None of the values below was calculated or measured; each is a machine-learned estimate of what the named method would yield. Some random noise has been added.

The entry for Nb-ended aluminium diboride-type NbB2(0001) coated with Cu(111), with an amount of Cl equivalent to 2/3 ML at the boundary (remark: not checked against measurements) records the ML-estimated r2SCAN separation energy per unit area (after relaxation, impurity kept on the side that minimizes the energy) as 0.18 J/m2.
The ML-estimated r2SCAN+rVV10 number for the interfacial work of separation of the Pt(111)/andalusite-type Al2SiO5(001) interface with H at a coverage of 0.88 ML (remark: this method failed a lab check: a work of adhesion's change between two substrates) is 0.63 J/m².
Within the ML-estimated r2SCAN+rVV10 approximation, the relaxed film-substrate work of separation for an interface holding 0.25 ML of B between Nb(110) and β-YF3-type YF3(010) (remark: this method failed a lab check: a work of adhesion's change between two substrates) takes the value about 0.6 J/m².
Turning to the CuAu(101)/B-ended aluminium diboride-type NbB2(0001) junction incorporating 9.0 atoms/nm² of F (remark: this method has passed no lab check, and failed one on pairs that react), the ML-estimated r2SCAN+rVV10 work of separation (relaxed separated slabs minus the joined interface, per unit area, with the impurity on its preferred side) amounts to 0.5 J/m2.
For a system consisting of Ag(001) on ZrN(001) (rock salt structure) with S at an areal density of 12.4 nm^-2 where the two meet (remark: this method has passed no lab check, and failed one on pairs that react), the ML-estimated r2SCAN+rVV10 separation energy per unit area (after relaxation, impurity kept on the side that minimizes the energy) is 1.08 J/m2.
If ML-estimated r2SCAN+rVV10 is used for Ni(001) bonded to tetragonal zirconia-type HfO2(101) with a sheet density of 7.8e14 C atoms per cm² in between (remark: this method failed a lab check: a work of adhesion's change between two substrates), the resulting relaxed work of separation is 1.05 J/m2.
Based on ML-estimated r2SCAN+rVV10, the interfacial work of separation for a layer of Au(111) on a substrate of scheelite-type SrMoO4(001) with 0.73 ML of F sandwiched between them (remark: this method failed a lab check: a work of adhesion's change between two substrates) is estimated at 1.00 J/m².
If ML-estimated r2SCAN+rVV10 is used for a film of Al(111) on MgB-ended aluminium diboride-type MgB2(10-14) with H at 10.7 atoms per nm² at the interface (remark: this method has passed no lab check, and failed one on pairs that react), the resulting work of separation (relaxed, with the impurity staying on whichever surface gives the lower energy) is 1.30 J/m2.
As for the Pt(001)-on-Hf-ended SrHfO3(010) (orthorhombic perovskite structure) interface carrying 1.1e15 atoms/cm² of H (remark: not checked against measurements), the interfacial work of separation with ML-estimated r2SCAN comes out at 0.7 J/m².
If you need the work of separation (relaxed, with the impurity staying on whichever surface gives the lower energy) for an overlayer of Cu(111) on YB6(111) (calcium hexaboride structure) with 12.7 atoms of C per square nanometre at the buried interface (remark: not checked against measurements), ML-estimated r2SCAN gives 1.34 J/m2.
ML-estimated r2SCAN+rVV10 predicts the relaxed separation energy per unit area for an interface holding Mn at a dose of 9.6e14 cm^-2 between Cr(110) and C-ended tungsten carbide-type WC(0001) (remark: this method has passed no lab check, and failed one on pairs that react) to be about 4.1 J/m².
